Source of all values: a machine-learned model estimating the named method's output, not calculations or measurements. Some random noise has been added.

For a system consisting of the defect in germanium made by adding interstitial Co to the S3V complex, the ML-HSE06 interstitial binding energy (relative to the existing neutral cluster and a distant neutral interstitial, positive if bound) is 2.31 eV.
The ML-HSE06 result for the pair binding energy (neutral charge states, negative if unbound) of a defect pair in Si3N4 with the Ag interstitial next to the Bi_N substitutional defect is about -0.5 eV.
The short answer is that the ML-HSE06 pair binding energy for the Hf_Si substitutional defect adjacent to Zr at a site normally held by Ge in SiGe (F-43m) (remark: all defects neutral) is about 2.06 eV.
With exchange and correlation described by ML-HSE06, the binding energy (neutral pair relative to its separate neutral parts, positive if bound) for Au on the N sublattice as a nearest neighbour of the P-on-O substitution in Si2N2O (Cmc21) is 2.0 eV.
At the ML-HSE06 level, the pairwise binding energy for a pair of adjacent defects in GaAs comprising substitutional Ru on the Ga site and the Mg-on-Ga substitution (remark: all defects neutral) is about 0.3 eV.
Method: ML-HSE06; property: total association energy (energy released when the vacancy and all dopants come together, all species neutral); structure: a single Zn2InV defect in silicon; value: 5.3 eV.
